Estimated by a model fitted to DFT

We ran ML-predicted HSE06 on Cu at an interstitial site with F at an interstitial site as its nearest neighbour in alpha-Al2O3 (R-3c) (remark: shallow levels aren't counted) and found that its E(+3/+2) − E_VBM is 0.31 eV. When the nearest-neighbour configuration of Nb substituting for Si and the Cu_i defect in α-quartz SiO2 is calculated with surrogate HSE06, the energy released by the reaction Nb_Si(+1) + Cu_i(+1) → Nb_Si–Cu_i(+2) is -0.76 eV. We ran ML-HSE06 on As substituting C and migrating via a C vacancy carrying total charge 0 in 4H-SiC and found that its migration energy is 4.41 eV. We ran ML-estimated HSE06 on the Cl interstitial carrying total charge +1 in Y2O3 (bixbyite) and found that its migration enthalpy is 1.82 eV.